Estimates, from a fitted model

Columns: ML-estimated band-gap energy [eV]; ML-estimated thermal conductivity k [W/mK]; ML-estimated average atomic volume [Å³ per atom]; ML-estimated melting point T_m [kelvins]; ML-estimated rigidity [GPa]
Mg0.7Mn0.3SiN2 | 4.3 9.9 11.06 1900 98
Cs$_2$Ga$_8$O$_{17}$Si$_2$ | 5.2 2.98 13.59 1700 48.9
Er$_2$HgSe$_4$ | 1.3 1.22 27.1 1600 21.2
InAs$_{0.26}$Sb$_{0.74}$ | 0.13 6.2 32.5 870 23.7
Eu$_3$O$_4$Zn | 1.4 2.26 15.39 2000 53
Na2GePbS4 | 2.4 0.92 23.5 1100 14.5
CsAl5Se6 | 2.7 1.98 27.6 1300 14.5
InHg$_4$P$_{3.1}$Br$_{2.9}$ | 1.9 0.65 26.2 710 14.0
Co0.83Ni0.17Sb3 | 0.17 4.87 22.9 1000 58
Cu$_{0.28}$Zn$_{0.72}$O | 2.4 8.1 11.41 1700 39.3
MgSb | 0.73 2.90 27.2 1000 23.4
Br$_6$SeTl$_2$ | 2.0 0.472 31.3 680 8.4
Gd$_{0.99}$Dy$_{0.01}$In$_3$S$_6$ | 1.1 1.07 21.9 1300 28.9
CeAs2H2O6 (P-3m1) | 3.0 2.26 13.85 930 21.2
B$_8$Gd$_{15}$N$_{25}$ | 3.0 4.60 13.14 2000 63
SmKCrSe3 | 1.2 1.12 26.7 1400 17.5
In$_3$NdSe$_6$ | 1.0 0.65 25.9 1300 22.1
In$_{0.9}$Al$_{0.1}$As$_{0.1}$P$_{0.9}$ | 1.5 9.1 25.1 1300 33.6
GdNaSe$_2$ | 3.0 2.19 26.1 1700 24.3
Ge$_{0.59}$Sn$_{0.41}$Bi$_6$Te$_{10}$ | 0.21 0.83 32.8 820 18.4
Hg$_3$K$_2$S$_8$Si$_2$ (#41) | 2.8 0.61 25.1 910 13.1
Al$_{1.92}$Mg$_{0.08}$O$_3$ (#12) | 7.8 13.3 9.26 2100 116
Cl$_4$CuK$_2$ (#33) | 2.0 1.11 27.1 650 7.3
Al$_2$GeLi$_2$Te$_6$ | 1.2 1.56 29.5 930 12.5
Ho$_3$O$_{24}$Sc$_{13}$ (#5) | 5.9 6.2 12.09 2500 88
B$_2$CoO$_6$Sc | 3.4 13.1 9.06 1700 96
Ge$_{0.97}$Si$_{0.03}$Te (#160) | 0.67 1.60 27.3 860 20.1
Sr2Mg(BS2)6 | 3.5 2.21 19.76 1100 18.8
Cu$_3$GaS$_2$ (#12) | 1.5 1.55 15.91 1100 31.8
Cd$_{0.5}$Hg$_{0.5}$BrCl | 3.6 0.479 28.9 600 7.8
AsAuS$_4$ | 1.7 3.21 24.8 670 9.7
Co$_{0.06}$Mg$_{0.94}$O$_2$ | 3.0 9.8 9.99 1500 69